{"formula": "CrNiAs", "sg": "Pnma, no. 62", "xc": "ML-r²SCAN+rVV10", "plasma energy ħω_p [eV]": 2.04}
{"formula": "Mg2HfTe4", "sg": "Cmmm, no. 65", "case": "Hf on the Mg site", "xc": "ML-r²SCAN+rVV10 with HSE06 band edges", "remark": "further charges may be stable", "acceptor ionization energy (0/−1) [eV]": 1.26}
{"formula": "film of stannite Cu2CdSnTe4 (101) on tetragonal tin dioxide (100), lattice match 2", "xc": "ML-r²SCAN+rVV10", "remark": "this method failed a lab check", "ideal work of separation (W_sep) [J/m^2]": 0.69}
{"formula": "MgIn4NO5", "sg": "P31c", "xc": "ML-r²SCAN+rVV10", "K0 [GPa]": 142}
{"formula": "K2CaSnGe3Se10", "sg": "P1, no. 1", "xc": "ML-HSE06", "predicted energy gap [eV]": 2.37}
{"formula": "orthorhombic AuSn4 (010)/cubic sodium chloride (100) contact, lattice match 2", "xc": "ML-r²SCAN+rVV10 with HSE06 band edges", "remark": "this method failed a lab check", "electron barrier height [eV]": 3.13}
{"formula": "AuP3", "sg": "Im-3, no. 204", "xc": "ML-r²SCAN", "K0 [GPa]": 101}
{"formula": "YPt4Zn8", "sg": "I4/mmm, no. 139", "case": "neutral vacancy on the Zn sublattice, μ_Zn at the Zn-rich limit", "xc": "ML-r²SCAN", "energy of formation [eV]": 0.98}
{"formula": "a-Si–Se (46 at.% Si and 54 at.% Se)", "xc": "an ML model of a learned potential", "mass density ρm [g/cc]": 3.14}
{"formula": "amorphous Si56Ta38K6 oxide", "xc": "ML-r²SCAN+rVV10", "remark": "a learned potential made the glass", "material density [g/cc]": 4.37}
{"formula": "Pd", "sg": "Fm-3m, no. 225", "case": "Ga in dilute solid solution", "xc": "ML-r²SCAN", "heat of solution ΔH_sol from the pure element [eV]": -2.02}
{"formula": "Ca2SnGe2", "sg": "P4/mbm, no. 127", "case": "(111) surface plane", "xc": "ML-r²SCAN", "E_surf [J/m^2]": 0.66}
{"formula": "hafnium diselenide monolayer supported on zinc (10-10)", "xc": "ML-r²SCAN+rVV10", "rigid work of separation [J/m^2]": 0.43}
{"formula": "rhombohedral Ga7Te10 (01-12) deposited on cubic strontium titanate (110)", "xc": "ML-r²SCAN+rVV10 with HSE06 band edges", "valence band offset (Ga7Te10 relative to SrTiO3) [eV]": 2.45}
{"formula": "CuZr2O6", "sg": "P-1, no. 2", "case": "(101) surface plane", "xc": "ML-r²SCAN+U+rVV10", "E_surf [J/m^2]": 1.05}
{"formula": "film of cubic manganese selenide (100) on rhombohedral Sb2Te2Se (0001)", "xc": "ML-r²SCAN+rVV10", "remark": "this method failed a lab check", "ideal work of separation (W_sep) [J/m^2]": 0.37}